Formula; Theory; Remark; Static k value
WO₃–GeO₂–ZnO glass (79 mol% WO₃, 12 mol% GeO₂, 9 mol% ZnO); ML-r²SCAN; a learned potential made the glass; 10